Estimates, from a fitted model

Columns: ML-estimated band gap [electron volts]; ML-estimated mean atomic volume [Å³]
Ba₀.₆₁Sr₀.₃₉O, 4.56 19.48
EuAl₂F₈, 5.26 13.54
RbMnSbSe₃O₁₀, 3.37 15.48
Sn₀.₇₃Ca₀.₂₇Se, 0.80 26.8
SrLi₂SiSe₄, 3.29 23.5
SnH5CI2.1Br0.9N2, 1.79 19.92
Al2SnGeTe6, 0.85 31.2
B₀.₀₈Si₀.₉₂, 0.91 18.36
Zr₀.₉₇Se₁.₈S₀.₂, 1.07 24.8
BaPO₃, 6.63 16.57
S0.6Se0.4 (R-3), 2.21 26.1
triclinic NiP₁₅ (P-1), 0.76 18.85
orthorhombic CsLu₇Se₁₀.₉₂O₀.₀₈ (Cmce), 1.61 28.1
NaSc7Se5S6, 1.80 22.5
Dy(InO₂)₃, 3.25 13.38
Be₀.₇Cu₀.₃Al₂O₄, 3.80 8.74
CaLaCuSe3, 2.04 24.5
orthorhombic CuGe₀.₉Si₀.₁N₂ (Pna2₁), 1.74 11.25
Rb₂SnBr₂.₉₉I₀.₀₁F₃, 3.18 26.8
SrAgRhS3, 1.36 20.5
Tb2CrCuO7, 1.71 12.93
Mg₀.₁₁Hg₀.₈₉Se, 0.60 27.8
InCuS1.92Te0.08, 1.43 21.5
Al₄Si₁₉O₄, 0.91 17.31